Machine-learning estimates, not calculations

According to ML-predicted r2SCAN+rVV10, P-6m2 MoC (10-10) on top of Pm-3n Nb₃Pt (110) has a work of separation of 5.6 J/m².

At the ML-predicted r2SCAN+rVV10 level, Cmcm BaZnOS(110) on Fd-3m Mg2GeO4(111) shows a work of separation of 1.9 J/m².

According to ML-predicted r2SCAN+rVV10, Sc (0001) on an Al₂O₃ (0001) (corundum structure) substrate (remark: this method failed a lab check: a work of adhesion's change between two substrates) has a work of separation of 2.4 J/m².

According to ML-predicted r2SCAN+rVV10, Be (0001) on a ThO₂ (110) (fluorite structure) substrate (remark: this method failed a lab check: a work of adhesion's change between two substrates) has a work of separation of 1 J/m².

According to ML-predicted r2SCAN+rVV10, Cmc2₁ Bi₂SiO₅ (110) on top of P2₁/c Sr₂B₂O₅ (001) has a work of separation of 1.5 J/m².

At the ML-predicted r2SCAN+rVV10 level, P6₃/mmc Ti₂GaC (10-10) on top of Pm-3m TiIr₃ (110) shows a work of separation of 3.4 J/m².

According to ML-predicted r2SCAN+rVV10, F-43m CuI (110) on top of P2₁3 FeSi (100) has a work of separation of 1.2 J/m².

According to ML-predicted r2SCAN+rVV10, Fm-3m CoSi₂ (110) on top of Pm-3m MgAu (110) has a work of separation of 2.3 J/m².

At the ML-predicted r2SCAN+rVV10 level, Fd-3m SrPd₂ (100) on top of P-3m1 Ce₂N₂Se (01-11) (remark: this method failed a lab check: work of separation) shows a work of separation of 1.5 J/m².

According to ML-predicted r2SCAN+rVV10, P63/mmc NiSb(0001) on Fm-3m PbTe(111) (remark: this method failed a lab check: work of separation) has a work of separation of 1.6 J/m².

According to ML-predicted r2SCAN+rVV10, P6/mmm FeSn (10-10) on top of F-43m GaN (110) (remark: this method failed a lab check: work of separation) has a work of separation of 1.9 J/m².

At the ML-predicted r2SCAN+rVV10 level, Pnma PtSi (100) on top of F-43m AlAs (100) (remark: this method failed a lab check: work of separation) shows a work of separation of 2.1 J/m².

According to ML-predicted r2SCAN+rVV10, P2₁/c MoO₂ (010) on top of Pnma InSbS₃ (001) (remark: this method failed a lab check: work of separation) has a work of separation of 0.3 J/m².

At the ML-predicted r2SCAN+rVV10 level, Fd-3m HfW₂ (100) on top of P6₃mc GaN (10-10) (remark: this method failed a lab check: work of separation) shows a work of separation of 3.5 J/m².

According to ML-predicted r2SCAN+rVV10, Pm-3m TiRu (100) on top of Pm-3m SrMg (110) has a work of separation of 2.7 J/m².

At the ML-predicted r2SCAN+rVV10 level, I4₁md TaP (001) on top of Pnnm NiSb₂ (110) shows a work of separation of 3.6 J/m².

According to ML-predicted r2SCAN+rVV10, Cmcm CaAg (010) on top of P6₃/mmc MnTe (10-12) (remark: this method failed a lab check: work of separation) has a work of separation of 1.3 J/m².

According to ML-predicted r2SCAN+rVV10, P4₂/mnm IrO₂ (110) on top of P6₃/mmc Mg (10-10) has a work of separation of 3.7 J/m².

At the ML-predicted r2SCAN+rVV10 level, P6₃/mmc Ta₂AlC (0001) on top of Pm-3m YAg (100) shows a work of separation of 3.6 J/m².

At the ML-predicted r2SCAN+rVV10 level, Pm-3m TmMg (100) on top of R-3c LaAlO₃ (01-12) (remark: this method failed a lab check: work of separation) shows a work of separation of 1.7 J/m².

At the ML-predicted r2SCAN+rVV10 level, Fm-3m ScSe (100) on top of P-4m2 AlGaAs₂ (001) [zincblende (100)] (remark: this method failed a lab check: work of separation) shows a work of separation of 1.2 J/m².

According to ML-predicted r2SCAN+rVV10, P6/mmm YGa₂ (10-11) on top of R-3m PdCoO₂ (01-12) has a work of separation of 2.3 J/m².

According to ML-predicted r2SCAN+rVV10, Im-3m Li(110) on P4/mmm TiAl(001) has a work of separation of 2.3 J/m².

According to ML-predicted r2SCAN+rVV10, Pmmn Cu₃Al (001) on top of Fd-3m YNi₂ (111) has a work of separation of 3.3 J/m².